Machine-learning estimates, not calculations

surrogate HSE06 hybrid DFT predicts that a P_{C}-Cr_{i} pair in 4H-SiC has an Eb (positive if bound) for P_{C}^{+} + Cr_{i}^{+} -> (P_{C}-Cr_{i})^{2+} of -0.42 eV.
ML-estimated HSE06 hybrid DFT gives a Be_{Al}-Co_{i} pair in corundum (Al2O3) an Eb (positive if bound) for Be_{Al}^{-} + Co_{i}^{+} -> (Be_{Al}-Co_{i})^{0} of 1.06 eV.
ML-HSE06 hybrid DFT predicts that a Ta_{La}-Te_{O} pair in hexagonal La2O3 [No. 164] has an Eb (positive if bound) for neutral defects of 1.21 eV.
ML-HSE06 hybrid DFT gives a Ti_{Si}-Fe_{i} pair in beta-Si3N4 [No. 176] an Eb (positive if bound) for Ti_{Si}^{0} + Fe_{i}^{2+} -> (Ti_{Si}-Fe_{i})^{2+} of 0.43 eV.
ML-estimated HSE06 hybrid DFT predicts that Si on Hf's site next to interstitial Na in HfO2 [Pca21] has an Eb (positive if bound) for neutral defects of 1.6 eV.
ML-predicted HSE06 hybrid DFT gives Sc on Al's site next to interstitial Mn in wurtzite AlN [P63mc] (remark: shallow levels aren't counted) a charge-state transition level (3+/2+) referenced to the VBM of 0.66 eV.
ML-predicted r2SCAN meta-GGA gives Si_{i} migration in zinc-blende GaAs [No. 216] (q = +4) a migration barrier of 1.55 eV.
ML-estimated HSE06 hybrid DFT predicts that an Al_{Hf}-Lu_{Hf} pair in zircon-type HfSiO4 (remark: shallow levels aren't counted) has a charge-state transition level (0/−) referenced to the VBM of 0.95 eV.
estimated HSE06 hybrid DFT predicts that Si on W's site next to interstitial F in 2H-WS2 [P63/mmc] has an Eb (positive if bound) for Si_{W}^{0} + F_{i}^{-} -> (Si_{W}-F_{i})^{-} of 0.38 eV.
estimated HSE06 hybrid DFT predicts that a F_{Te}-Zr_{Cd} pair in zinc-blende CdTe (remark: shallow levels aren't counted) has a charge-state transition level (3+/+) referenced to the VBM of 0.79 eV.
estimated HSE06 hybrid DFT gives N on O's site next to interstitial Fe in rhombohedral LaAlO3 [R-3c] an Eb (positive if bound) for N_{O}^{0} + Fe_{i}^{2+} -> (N_{O}-Fe_{i})^{2+} of 1.14 eV.
estimated HSE06 hybrid DFT predicts that a Mo_{Zn}-Sc_{Zn} pair in wurtzite ZnO (remark: shallow levels aren't counted) has a charge-state transition level (3+/2+) referenced to the VBM of 1.39 eV.
estimated HSE06 hybrid DFT predicts that Cd on In's site next to P on In's site in bixbyite In2O3 [Ia-3] has an Eb (positive if bound) for Cd_{In}^{0} + P_{In}^{2+} -> (Cd_{In}-P_{In})^{2+} of 0.75 eV.
ML-HSE06 hybrid DFT predicts that a Ba_{Zr}-Si_{Hf} pair in ordered Hf0.5Zr0.5O2 [No. 7] (ordered alloy structure) has an Eb (positive if bound) for Ba_{Zr}^{0} + Si_{Hf}^{0} -> (Ba_{Zr}-Si_{Hf})^{0} of 1.79 eV.
ML-estimated HSE06 hybrid DFT predicts that C on Zn's site next to Li on Zn's site in zinc-blende ZnSe [F-43m] has an Eb (positive if bound) for neutral defects of 1.62 eV.
ML-predicted HSE06 hybrid DFT gives a Si_{O}-Ti_{Ga} pair in monoclinic Ga2O3 an Eb (positive if bound) for Fermi level at the conduction band minimum of 0.51 eV.